Rough figures, taken from calculations and perturbed at random.

Modelling F on C's site next to a vacancy of Si in 4H-SiC (P63mc) (remark: v_Si can rearrange into a lower defect) with approximate HSE06, one finds that the pairing energy for Fermi level at the valence band maximum (isolated defects minus complex) is about 2.8 eV.
The approximate HSE06 E(0/−1) - E_VBM for copper replacing zinc next to lithium replacing zinc in zincite (ZnO) is 0.49 eV.
For reference, the approximate r²SCAN E_seg at the most stable site for the vanadium impurity in W at T = 850 K is 0.02 eV.
If approximate HSE06 is used for sulfur replacing oxygen next to sulfur replacing oxygen in low quartz (SiO2), the resulting pairing energy for neutral defects (isolated defects minus complex) is 0.63 eV.
Modelling orthorhombic potassium peroxide (110) on a rhombohedral barium titanate (11-20) substrate with approximate r2SCAN+rVV10 with HSE06 band edges, one finds that the band offset VBM(film) − VBM(substrate) is 1.3 eV.
What does approximate r²SCAN give for the minimum computed energy of the pair at 4.37 Å relative to the pair at its shortest separation (total charge +1) of sulfur replacing nitrogen next to scandium replacing aluminum in wurtzite AlN? 0.2 eV.
Entry for tetragonal copper gallium sulfide (101) on a cubic strontium fluoride (110) substrate: approximate r2SCAN+rVV10 with HSE06 band edges band offset CBM(film) − CBM(substrate) = about -2.75 eV.
Density functional theory with approximate HSE06 puts the bulk-to-interface segregation energy ΔE_seg (Al0.25Ga0.75N bulk reference) for the Al0.25Ga0.75N/GaN(0001) heterostructure with an interfacial N atom replaced by S (areal density 2.85 × 10¹⁴ cm⁻²) at -0.12 eV.
